1. Cs2LiNbS4 in Fddd, orthorhombic, lithium-site vacancy: ML-r2SCAN+rVV10 with HSE06 band edges (remark: further charges may be stable) transition level ε(0/-) measured from the VBM 0.99 eV
2. Re2Ag3W4C6 in P4mm, tetragonal: ML-DFT (r2SCAN) E_f 0.06 eV per atom
3. C2H9GaFe2 in P1, triclinic: ML-r2SCAN+rVV10 E_f -0.02 eV per atom
4. AgPtZn2 in Cmcm, orthorhombic: ML-DFT (r2SCAN) E_f -0.32 eV per atom
5. C15H16BrNO5 in P-1, triclinic: ML-r2SCAN+rVV10 bulk modulus B_0 13.7 GPa
6. Mg2TiS8O28 in P2_1/c, monoclinic: ML-DFT (r2SCAN) bulk modulus B_0 29.2 GPa
7. Zn0.75Cd0.25S0.0625Te0.9375/ZnSe0.125Te0.875 on In0.5Al0.5As(001): ML-HSE06 with spin–orbit coupling (remark: this method failed a lab check) conduction band lineup (second layer measured from the first layer) 0.16 eV
8. V4Co2N in Fd-3m, cubic: ML-DFT (r2SCAN) shear modulus G 124 GPa
9. Ba2Au5BiS6 in P4_2/mcm, tetragonal: ML-DFT (r2SCAN) average electron effective mass 0.45 m_e
10. C2/m Pt3Si(110) on C2/c YNbO4(010): ML-r2SCAN+rVV10 (remark: this method failed a lab check) work of interfacial separation 0.90 J/m2
11. BiSbSe2S(20-21) in P-6m2, hexagonal: ML-DFT (r2SCAN) valence band maximum below the vacuum level 5.31 eV
12. MgMoTeO6 in P2_12_12, orthorhombic: ML-hybrid DFT (HSE06) electronic part of the relative permittivity (ε_el) 4.05
13. ZnHfN2 in P3m1, trigonal: ML-r2SCANh low-frequency dielectric constant 33.3
14. Rb2Nb6HfCl18 in R-3, rhombohedral: ML-r2SCAN+U shear modulus G 14.2 GPa
15. InSiAs in Imm2, orthorhombic, lithium in an interstitial position: an ML model of the study of a defect (r2SCAN+rVV10, against HSE06's band edges) (remark: further charges may be stable) defect formation energy for a midgap Fermi level, minimized over the allowed atomic chemical potentials 0.47 eV
16. MnPdPt(110) in Im-3m, cubic: ML-DFT (r2SCAN) E_surf 1.81 J/m2
17. ScTa2Fe3(111) in P4/mmm, tetragonal: ML-DFT (r2SCAN) electron work function 3.89 eV
18. Zn3Te2Se in Cc, monoclinic, nickel incorporated on the zinc sublattice: ML-hybrid DFT (HSE06) (remark: further charges may be stable) transition level ε(0/-) measured from the VBM 1.25 eV
19. Ia-3 Tm2O3(110) on F-43m BeS(110): ML-r2SCAN+rVV10 with HSE06 band edges (remark: 4f levels left out) valence band lineup (film measured from the substrate) -1.94 eV
20. Al8B4S3O15 in Cm, monoclinic: ML-DFT (r2SCAN) high-frequency dielectric constant ε_∞ (r2SCAN) 3.09
21. bilayer FeBr2: ML-r2SCAN+rVV10 (remark: this method failed a lab check) interlayer separation energy 0.214 J/m2
22. non-crystalline TaBiBaOx (Ta:Bi:Ba = 58:24:18): ML-r2SCAN+rVV10 (remark: a learned potential made the glass) density (d) 7.60 g/cm3
23. Y2MnPt9 in P4/mmm: ML-DFT (r2SCAN) shear modulus G 76 GPa
24. Ba3Al2O6 in I4/mmm, tetragonal, oxygen-site vacancy: ML-DD-RSH-CAM (remark: further charges may be stable) transition level ε(+/0) measured from the VBM 4.12 eV
25. film of MgRh on CdZnTe2(001): ML-r2SCAN with HSE06 band edges (remark: this method failed a lab check) Schottky barrier to the conduction band 0.60 eV
26. InGeSe in R-3m, rhombohedral, fluorine incorporated on the selenium sublattice: ML-hybrid DFT (HSE06) (remark: further charges may be stable) transition level ε(+/0) measured from the VBM 0.67 eV
27. amorphous B51W49: ML-DFT (r2SCAN) (remark: a learned potential made the glass) density (d) 13.44 g/cm3
28. Ti16Cu4AgGe3(221) in Pn-3m, cubic: ML-RPBE adsorption energy of atomic hydrogen at the GGA-RPBE level -1.06 eV
29. Y2Pd3Zn(01-12) in R-3m, rhombohedral: ML-DFT (r2SCAN) electron work function 3.47 eV
30. amorphous HfO2 covered by largely disordered HfOs: ML-DFT (r2SCAN) (remark: a learned potential made the glass; this method failed a lab check) gate electrode EWF 3.76 eV
31. R-3m MgCN2(01-12) on I-42m Cu2CdSnS4(001): ML-r2SCAN+rVV10 (remark: this method failed a lab check) work of interfacial separation 0.40 J/m2
32. Ag0.5K0.5TaO3–CaZrO3 heterointerface on SrSnO3(001): an ML model of a dielectric-dependent hybrid with spin–orbit coupling (remark: this method failed a lab check) conduction band lineup (second layer measured from the first layer) 2.00 eV